| Formula | Space group | Method | Plasma frequency ω_p [eV] |
|---|---|---|---|
| Sc23Al21Ga7Sn | No. 12 | ML-r2SCAN meta-GGA | 1.97 |
| Ti6Y5 | No. 63 | ML-r2SCAN meta-GGA | 1.63 |
| YTiNb2S6 | No. 123 | ML-r2SCAN meta-GGA | 2.95 |
| Er4BiSb3 | No. 221 | ML-r2SCAN meta-GGA | 2.23 |
| NaAu4Ga2 | No. 14 | ML-r2SCAN meta-GGA | 3.92 |
| Zr3Co2Ru | No. 123 | ML-r2SCAN meta-GGA | 4.04 |
| CaYNb | No. 139 | ML-r2SCAN meta-GGA | 2.59 |
| CaY4Pt5 | No. 123 | ML-r2SCAN meta-GGA | 5.83 |